Estimates, from a fitted model

# ML-estimated bandgap [eV]; ML-estimated formation energy [eV/atom]; ML-estimated highest optical phonon frequency [meV]
Sr1.75Eu0.25GeSe4 | 2.0 -1.50 35.5
Cs3Sb1.48Bi0.52Br9 (P-3m1) | 2.4 -1.31 26.0
ZrO1.8Se0.2 (No. 14) | 3.8 -3.60 85.6
CuNdSTe | 1.3 -1.36 33.2
AgGe3BSe8 | 2.0 -0.30 82.6
As0.6P0.4H6N3O | 5.1 -0.44 387
Er4FNa5O16Si4 | 6.6 -3.29 122
Rb3LaBr5.92H0.08 (No. 225) | 5.2 -2.11 27.4
S8Sc5Tl | 1.8 -1.98 47.7
CeAg0.28Cu0.12Te2 | 0.76 -1.34 22.4
H3Li2O20PV6 | 2.8 -2.21 225
Mg5Rb2Sb4 | 1.2 -0.63 33.1
Ag3S3Sc | 1.5 -0.83 41.0
Ba3S4 | 2.6 -2.06 46.1
As4Cr3Na2O20 | 2.2 -1.57 131
BrRe3Te4 | 0.9 -0.26 31.7
Ga7O12Pb | 4.2 -2.09 96.9
KNb0.87Ta0.13O3 | 3.2 -2.79 92.5
Mg3Fe2Cl2O5 | 2.1 -2.28 89.5
LuMoO4 | 1.5 -2.85 99.3
Cs2IrI4.94Br1.06 | 1.5 -0.97 24.1
ZnMn(OCN)4 (I-4) | 4.6 -0.69 264
S0.02Se0.98 | 1.9 0.03 36.4
Mg6Si6O24H12 | 7.5 -2.42 354